Estimated by a model fitted to DFT

Within estimated r2SCAN+rVV10, a GeSb<sub>2</sub>Te<sub>4</sub> (0001) (R-3m)/GaP (111)B (F-43m) junction is found to have an ideal work of separation of 0.46 J m-2.
Pm-3m Pd3Sn(111) on P-6m2 WC(10-11) was studied in estimated r2SCAN+rVV10, where its ideal work of separation equals 3.45 J m-2.
Within estimated r2SCAN+rVV10, a TaS<sub>2</sub> (0001) (P6<sub>3</sub>/mmc)/CaMg<sub>2</sub>As<sub>2</sub> (0001) (P-3m1) junction (remark: this method failed a lab check: work of separation) is found to have an ideal work of separation of 0.83 J m-2.
a Pb (100) (Fm-3m)/RbLaO<sub>2</sub> (10-14) (R-3m) junction was studied in estimated r2SCAN+rVV10 (remark: this method failed a lab check: work of separation), where its ideal work of separation equals 0.51 J m-2.
Within estimated r2SCAN+rVV10, P21/c LaTaO4(001) on P21/c Sr2B2O5(001) is found to have an ideal work of separation of 1.73 J m-2.
Pm-3m YAg(100) on Pnnm CaCl2(100) was studied in estimated r2SCAN+rVV10 (remark: this method failed a lab check: work of separation), where its ideal work of separation equals 0.61 J m-2.
Within estimated r2SCAN+rVV10, a V<sub>5</sub>Si<sub>3</sub> (110) (I4/mcm)/RbH (110) (Fm-3m) junction (remark: this method failed a lab check: work of separation) is found to have an ideal work of separation of 0.95 J m-2.
Within estimated r2SCAN+rVV10, P-421c Pd4Se(001) on Pm-3n Nb3Au(100) is found to have an ideal work of separation of 4.95 J m-2.
a BaTiO<sub>3</sub> (100) (P4mm)/ZnAl<sub>2</sub>O<sub>4</sub> (100) (Fd-3m) junction was studied in estimated r2SCAN+rVV10, where its ideal work of separation equals 2.37 J m-2.
the Al (001)–lithium niobate-structured LiTaO<sub>3</sub> (10−10) interface was studied in estimated r2SCAN+rVV10 (remark: this method failed a lab check: a work of adhesion's change between two substrates), where its ideal work of separation equals 1.09 J m-2.
Within estimated r2SCAN+rVV10, a SrAl<sub>4</sub>O<sub>7</sub> (100) (C2/c)/CrN (100) (Fm-3m) junction is found to have an ideal work of separation of 1.5 J m-2.
Within estimated r2SCAN+rVV10, a PtSe<sub>2</sub> (0001) (P-3m1)/VNi<sub>3</sub> (101) (I4/mmm) junction is found to have an ideal work of separation of 2.58 J m-2.
Cmcm BaPd(010) on Fd-3m YRh2(110) was studied in estimated r2SCAN+rVV10, where its ideal work of separation equals 1.92 J m-2.
a NiTe<sub>2</sub> (0001) (P-3m1)/LaCu<sub>2</sub> (10-10) (P6/mmm) junction was studied in estimated r2SCAN+rVV10, where its ideal work of separation equals 1.87 J m-2.
Within estimated r2SCAN+rVV10, a Mo<sub>3</sub>Si (110) (Pm-3n)/PtTe (0001) (R-3m) junction is found to have an ideal work of separation of 2.45 J m-2.
Within estimated r2SCAN+rVV10, a PbTiO<sub>3</sub> (100) (Pm-3m)/Sr<sub>3</sub>P<sub>2</sub>O<sub>8</sub> (0001) (R-3m) junction is found to have an ideal work of separation of 0.83 J m-2.
the Cr (110)–ζ-Fe2N-structured Mo<sub>2</sub>C (101) interface was studied in estimated r2SCAN+rVV10 (remark: this method has passed no lab check, and failed one on pairs that react), where its ideal work of separation equals 4.04 J m-2.
an YCu<sub>5</sub> (11-21) (P6/mmm)/Ta<sub>2</sub>C (0001) (P-3m1) junction was studied in estimated r2SCAN+rVV10, where its ideal work of separation equals 4 J m-2.
Within estimated r2SCAN+rVV10, Im-3m Ra(110) on Fm-3m LaH2(111) is found to have an ideal work of separation of 0.69 J m-2.
C2 Ni5Ge3(110) on Pnma BiCuS2(001) was studied in estimated r2SCAN+rVV10 (remark: this method failed a lab check: work of separation), where its ideal work of separation equals 1.43 J m-2.
Within estimated r2SCAN+rVV10, a Ni<sub>3</sub>Si (110) (Pm-3m)/GaP (110) (F-43m) junction (remark: this method failed a lab check: work of separation) is found to have an ideal work of separation of 2.85 J m-2.
a Hf<sub>3</sub>AlN (010) (Cmcm)/Ni<sub>2</sub>In<sub>3</sub> (01-11) (P-3m1) junction was studied in estimated r2SCAN+rVV10, where its ideal work of separation equals 3.1 J m-2.
a Mo (110) (Im-3m)/AuSn (0001) (P6<sub>3</sub>/mmc) junction was studied in estimated r2SCAN+rVV10, where its ideal work of separation equals 3.31 J m-2.
Within estimated r2SCAN+rVV10, a MoO<sub>2</sub> (010) (P2<sub>1</sub>/c)/CoSn<sub>2</sub> (100) (I4/mcm) junction is found to have an ideal work of separation of 0.78 J m-2.